Rough figures, taken from calculations and perturbed at random

approximate HSE06 predicts that the Al_Zn-In_Zn pair in B4 ZnO has a stabilization energy of the pair in Al_Zn(+1) + In_Zn(+1) → Al_Zn–In_Zn(+2) of -0.85 eV.

approximate r2SCAN predicts that He in interstitial configuration in the 0 charge state in ZnTe (F-43m) (zinc-blende) has a diffusion barrier (in all three dimensions) of 0.56 eV.

approximate HSE06 predicts that an empty Zr lattice site next to the V_O defect in monoclinic ZrO2 (remark: the host may rearrange around v_O–v_Zr(0); the host may rearrange around v_Zr(-2); v_Zr can rearrange into a lower defect) has an energy gain upon v_O(+2) + v_Zr(-2) → v_O–v_Zr(0) of 2.97 eV.

approximate HSE06 gives a defect pair of a C-site vacancy and vanadium on the Si site in 4H-silicon carbide (P6$_3$mc, hexagonal) a (0/-1) CTL above the VBM of 1.91 eV.